Estimated by a model fitted to DFT

- P-62m Pt2Ge(10-10) on P63/mmc Hf2S(0001): ML-estimated r2SCAN+rVV10 ideal work of separation 4.9 J/m^2
- cubic HfIr3(110)/monoclinic Bi2In4S9(001) stack: ML-estimated r2SCAN+rVV10 (remark: this method failed a lab check: work of separation) ideal work of separation 2.84 J/m^2
- cubic LaPt2(111)/cubic Ir(110) stack: ML-estimated r2SCAN+rVV10 ideal work of separation 4.26 J/m^2
- orthorhombic YSi(010)/tetragonal CdSnAs2(110) stack: ML-estimated r2SCAN+rVV10 (remark: this method failed a lab check: work of separation) ideal work of separation 1.58 J/m^2
- cubic YIr2(110)/monoclinic InTaO4(110) stack: ML-estimated r2SCAN+rVV10 (remark: this method failed a lab check: work of separation) ideal work of separation 2.95 J/m^2
- Pnma MoGe2(001) on P-3m1 ZrSe2(0001): ML-estimated r2SCAN+rVV10 (remark: this method failed a lab check: work of separation) ideal work of separation 0.89 J/m^2
- hexagonal YGa2(11-20)/cubic Pt(111) stack: ML-estimated r2SCAN+rVV10 ideal work of separation 4.24 J/m^2
- hexagonal Dy(10-11)/hexagonal Sr(0001) stack: ML-estimated r2SCAN+rVV10 ideal work of separation 1.23 J/m^2
- rhombohedral PtCoO2(01-12)/cubic GaAs(110) stack: ML-estimated r2SCAN+rVV10 (remark: this method failed a lab check: work of separation) ideal work of separation 0.99 J/m^2
- cubic LuIr2(111)/tetragonal V5Si3(101) stack: ML-estimated r2SCAN+rVV10 ideal work of separation 4.96 J/m^2
- orthorhombic Pd3Te2(010)/orthorhombic BaSiN2(010) stack: ML-estimated r2SCAN+rVV10 (remark: this method failed a lab check: work of separation) ideal work of separation 1.02 J/m^2
- cubic NdMg2(100)/tetragonal FePt(001) stack: ML-estimated r2SCAN+rVV10 ideal work of separation 3.71 J/m^2
- cubic ZnSe(111)A/cubic GaP(111)A stack: ML-estimated r2SCAN+rVV10 ideal work of separation 1.03 J/m^2
- Al(001) coating on PdSi(011): ML-estimated r2SCAN+rVV10 (remark: this method has passed no lab check, and failed one on pairs that react) ideal work of separation 2.25 J/m^2
- cubic Fe(100)/tetragonal Bi2O2Se(103) stack: ML-estimated r2SCAN+rVV10 (remark: this method failed a lab check: work of separation) ideal work of separation 1.95 J/m^2
- rhombohedral LaSb5O12(10-14)/tetragonal InGaAs2(100) [zincblende (110)] stack: ML-estimated r2SCAN+rVV10 ideal work of separation 0.89 J/m^2
- hexagonal YbSi2(11-20)/trigonal MgI2(0001) stack: ML-estimated r2SCAN+rVV10 (remark: this method failed a lab check: work of separation) ideal work of separation 0.37 J/m^2
- cubic CdF2(111)/orthorhombic BaPdS2(010) stack: ML-estimated r2SCAN+rVV10 ideal work of separation 0.68 J/m^2
- Sr(001) coating on rutile-type GeO2(110): ML-estimated r2SCAN+rVV10 (remark: this method failed a lab check: a work of adhesion's change between two substrates) ideal work of separation 2.02 J/m^2
- hexagonal Hf5Ge3(10-10)/rhombohedral KErTe2(10-14) stack: ML-estimated r2SCAN+rVV10 (remark: this method failed a lab check: work of separation) ideal work of separation 1.56 J/m^2
- orthorhombic W2C(010)/rhombohedral IrF3(01-12) stack: ML-estimated r2SCAN+rVV10 (remark: this method failed a lab check: work of separation) ideal work of separation 3.21 J/m^2
- cubic TmAu(111)/orthorhombic Ga(001) stack: ML-estimated r2SCAN+rVV10 ideal work of separation 2.29 J/m^2
- hexagonal Ti(10-11)/orthorhombic Cu3Al(100) stack: ML-estimated r2SCAN+rVV10 ideal work of separation 3.72 J/m^2
- hexagonal Ti2InN(0001)/orthorhombic NiSi(111) stack: ML-estimated r2SCAN+rVV10 ideal work of separation 4.52 J/m^2
- hexagonal Pt2Si3(10-10)/TiO2(112) (I41/amd) stack: ML-estimated r2SCAN+rVV10 (remark: this method failed a lab check: work of separation) ideal work of separation 1.11 J/m^2
- Pm-3m LaPb3(111) on R-3m NaInSe2(01-12): ML-estimated r2SCAN+rVV10 (remark: this method failed a lab check: work of separation) ideal work of separation 0.63 J/m^2
- cubic YB12(110)/tetragonal AgInTe2(110) stack: ML-estimated r2SCAN+rVV10 (remark: this method failed a lab check: work of separation) ideal work of separation 1.45 J/m^2
- P-3m1 NiTe2(0001) on R-3 BiI3(0001): ML-estimated r2SCAN+rVV10 (remark: this method failed a lab check: work of separation) ideal work of separation 0.25 J/m^2
- Im-3m K(100) on R-3 BaSnF6(01-12): ML-estimated r2SCAN+rVV10 (remark: this method failed a lab check: work of separation) ideal work of separation 0.84 J/m^2
- cubic PrMg(110)/hexagonal Zr(10-10) stack: ML-estimated r2SCAN+rVV10 ideal work of separation 2.28 J/m^2
- Cu3Au(111) on AlN(10−10) (wurtzite structure): ML-estimated r2SCAN+rVV10 (remark: this method failed its lab check) ideal work of separation 2 J/m^2
- Fd-3m Ti2C(111) on Cmcm SrSn(010): ML-estimated r2SCAN+rVV10 ideal work of separation 1.69 J/m^2